Estimated by a model fitted to DFT

ML-predicted r2SCAN+rVV10 predicts that Fd-3m TiW(100) [bcc (100)] on Fm-3m ScAs(100) has an ideal work of separation (W_sep) of 2.2 J m-2.
ML-predicted r2SCAN+rVV10 gives F-43m AlP(110) on Fm-3m SrS(100) an ideal work of separation (W_sep) of 0.45 J m-2.
ML-predicted r2SCAN+rVV10 predicts that Cu(110)/YSi(010) has an ideal work of separation (W_sep) of 2.57 J m-2.
ML-predicted r2SCAN+rVV10 predicts that I4/mcm Co2B(101) on P63/mmc Be(10-10) has an ideal work of separation (W_sep) of 4.51 J m-2.
ML-predicted r2SCAN+rVV10 gives R-3m KLuS2(0001) on C2/m As2Te3(100) an ideal work of separation (W_sep) of 0.29 J m-2.
ML-predicted r2SCAN+rVV10 gives ScVO4(101)/SrHfO3(001) an ideal work of separation (W_sep) of 1.63 J m-2.
ML-predicted r2SCAN+rVV10 gives the Pb(001)–AlF3(10−10) (rhombohedral trifluoride type) interface (remark: this method failed a lab check: a work of adhesion's change between two substrates) a separation work of 0.22 J m-2.
ML-predicted r2SCAN+rVV10 predicts that TbHg(110)/tetragonal GeO2(110) (remark: this method failed a lab check: work of separation) has an ideal work of separation (W_sep) of 2.54 J m-2.
ML-predicted r2SCAN+rVV10 gives CuAl2(101)/NbSb2(20-1) an ideal work of separation (W_sep) of 1.63 J m-2.
ML-predicted r2SCAN+rVV10 gives LaCd(111)/TiAlN2(001) [rock salt (100)] an ideal work of separation (W_sep) of 1.53 J m-2.
ML-predicted r2SCAN+rVV10 gives rhombohedral Ga2O3(0001)/GaPO4(0001) an ideal work of separation (W_sep) of 2.7 J m-2.
ML-predicted r2SCAN+rVV10 gives I4/mmm WSi2(110) on I4/mmm ZrH2(101) an ideal work of separation (W_sep) of 2.92 J m-2.
ML-predicted r2SCAN+rVV10 predicts that Ti3AlN(111)/Si(111) (remark: this method failed a lab check: work of separation) has an ideal work of separation (W_sep) of 3.33 J m-2.
ML-predicted r2SCAN+rVV10 predicts that P-62m Pd2Ge(11-21) on Pm-3m PaIr3(111) has an ideal work of separation (W_sep) of 3.48 J m-2.
ML-predicted r2SCAN+rVV10 gives C2/m CuAl(001) on P63/mmc Re(10-10) an ideal work of separation (W_sep) of 4.16 J m-2.
ML-predicted r2SCAN+rVV10 predicts that cubic LaAlO3(110)/NaYS2(10-14) has an ideal work of separation (W_sep) of 1.15 J m-2.
ML-predicted r2SCAN+rVV10 gives Co2MnSi(211)/Pd2Ge(11-21) an ideal work of separation (W_sep) of 3.25 J m-2.
ML-predicted r2SCAN+rVV10 gives Sn(110)/YIr2(110) an ideal work of separation (W_sep) of 3.09 J m-2.
ML-predicted r2SCAN+rVV10 gives I4/mmm In(110) on Fm-3m Li3Sb(111) (remark: this method failed a lab check: work of separation) an ideal work of separation (W_sep) of 0.68 J m-2.
ML-predicted r2SCAN+rVV10 gives VH2(110)/Mo2N(001) an ideal work of separation (W_sep) of 3.23 J m-2.
ML-predicted r2SCAN+rVV10 predicts that RbGeI3(100)/SrSnO3(010) has an ideal work of separation (W_sep) of 0.83 J m-2.
ML-predicted r2SCAN+rVV10 gives Pd13Te3(111)/LaNi2(111) an ideal work of separation (W_sep) of 3.19 J m-2.
ML-predicted r2SCAN+rVV10 gives Cu3Au(110)/Ga(111) an ideal work of separation (W_sep) of 2.51 J m-2.
ML-predicted r2SCAN+rVV10 gives P21/c MoO2(100) on Pnna BiTaO4(010) (remark: this method failed a lab check: work of separation) an ideal work of separation (W_sep) of 1.29 J m-2.